Machine-learning estimates, not calculations

formula, case, method, remark, result
4H-SiC, complex of vanadium on the carbon site and interstitial carbon, estimated HSE06, -, binding energy for vanadium_C (q = 0) + C_i (q = -1) → (vanadium_C–C_i) (q = -1) (energy released on pairing) 2.26 eV
baddeleyite-type HfO2, La on Hf's site next to interstitial Ni, surrogate HSE06, shallow levels aren't counted, thermodynamic charge transition level (-1/-2) from the valence band 5.49 eV